A fitted model's guesses for possibly hypothetical materials

We ran ML-r2SCAN+rVV10 with HSE06 band edges on P21/c MoO2(010) on P42/nmc ZrO2(100) (remark: this method failed a lab check) and found that its n-type barrier height is 2.86 eV.

When a film of D022 NbGa3(112) on orthorhombic InSbS3(001) is calculated with ML-r2SCAN+rVV10 with HSE06 band edges (remark: this method failed a lab check), the n-type barrier height is 0.34 eV.

We ran ML-r2SCAN+rVV10 with HSE06 band edges on a film of hexagonal Ru(10-10) on α-BaCu2S2(001) (remark: this method failed a lab check) and found that its n-type barrier height is 1.41 eV.

We ran ML-r2SCAN+rVV10 with HSE06 band edges on Fm-3m ErAs(100) on P4/mbm KAlF4(001) (remark: this method failed a lab check; 4f levels left out) and found that its n-type barrier height is 5.28 eV.

We ran ML-r2SCAN+rVV10 with HSE06 band edges on Cmcm HfSi2(010) on Fm-3m CeO2(111) (remark: this method failed a lab check) and found that its n-type barrier height is 0.75 eV.

When Pm-3m Ba3SnO(110) on Pnma LaAsTe(101) is calculated with ML-r2SCAN+rVV10 with HSE06 band edges (remark: this method failed a lab check), the n-type barrier height is -0.02 eV.

We ran ML-r2SCAN+rVV10 with HSE06 band edges on R-3m PdCoO2(01-12) on 4H SiC(10-10) (remark: this method failed a lab check) and found that its n-type barrier height is 1.83 eV.

We ran ML-r2SCAN+rVV10 with HSE06 band edges on a film of orthorhombic W2C(101) on hexagonal Mg3BN3(10-10) (remark: this method failed a lab check) and found that its n-type barrier height is 0.69 eV.

We ran ML-r2SCAN+rVV10 with HSE06 band edges on a film of hexagonal NbN(10-10) on SnSe(100) [Pnma], coincidence cell 2 (remark: this method failed a lab check) and found that its n-type barrier height is 1.05 eV.

We ran ML-r2SCAN+rVV10 with HSE06 band edges on a film of body-centered tetragonal In(101) on trigonal SrMg2As2(10-11) (remark: this method failed a lab check) and found that its n-type barrier height is 0.89 eV.

When a film of cubic ZrC(100) on monoclinic Ta2O5(100) is calculated with ML-r2SCAN+rVV10 with HSE06 band edges (remark: this method failed a lab check), the n-type barrier height is 1.03 eV.

When Cmcm CrB(010) on Aea2 Si2CN4(100) is calculated with ML-r2SCAN+rVV10 with HSE06 band edges (remark: this method failed a lab check), the n-type barrier height is 3.11 eV.

When a film of L12 CuAu3(110) on X1-La2SiO5(100) is calculated with ML-r2SCAN+rVV10 with HSE06 band edges (remark: this method failed a lab check), the n-type barrier height is 2.84 eV.

We ran ML-r2SCAN+rVV10 with HSE06 band edges on a film of cubic TiN(100) on 4H SiC(0001)A (remark: this method failed a lab check) and found that its n-type barrier height is 1.76 eV.

When a film of monoclinic NbTe2(20-1) on rhombohedral CaMgC2O6(10-11) is calculated with ML-r2SCAN+rVV10 with HSE06 band edges (remark: this method failed a lab check), the n-type barrier height is 4.30 eV.

When a film of orthorhombic LaRh(001) on cubic AlP(110) is calculated with ML-r2SCAN+rVV10 with HSE06 band edges (remark: this method failed a lab check), the n-type barrier height is 0.70 eV.

We ran ML-r2SCAN+rVV10 with HSE06 band edges on a film of fcc Au(100) on trigonal La2O3(0001) (remark: this method failed a lab check) and found that its n-type barrier height is 3.02 eV.

We ran ML-r2SCAN+rVV10 with HSE06 band edges on a film of trigonal Sc2C(0001) on cubic InAs(100) (remark: this method failed a lab check) and found that its n-type barrier height is -0.35 eV.

When a film of tetragonal TiAl3(001) on rock-salt CdO(100) is calculated with ML-r2SCAN+rVV10 with HSE06 band edges (remark: this method failed a lab check), the n-type barrier height is -1.07 eV.

We ran ML-r2SCAN+rVV10 with HSE06 band edges on a film of fcc Au(111) on chalcopyrite CaGeN2(110) (remark: this method failed a lab check) and found that its n-type barrier height is 2.71 eV.

We ran ML-r2SCAN+rVV10 with HSE06 band edges on a film of 1T-PdTe2(0001) on orthorhombic Sb2S3(100) (remark: this method failed a lab check) and found that its n-type barrier height is 0.72 eV.

When a film of orthorhombic HfSi2(010) on ferroelectric orthorhombic HfO2(100) is calculated with ML-r2SCAN+rVV10 with HSE06 band edges (remark: this method failed a lab check), the n-type barrier height is 1.46 eV.

When a film of bcc Mo(110) on tetragonal Ba2PbO4(001) is calculated with ML-r2SCAN+rVV10 with HSE06 band edges (remark: this method failed a lab check), the n-type barrier height is -0.25 eV.

When Im-3m Mo(100) on P4/nmm AcOBr(001) is calculated with ML-r2SCAN+rVV10 with HSE06 band edges (remark: this method failed a lab check), the n-type barrier height is 1.10 eV.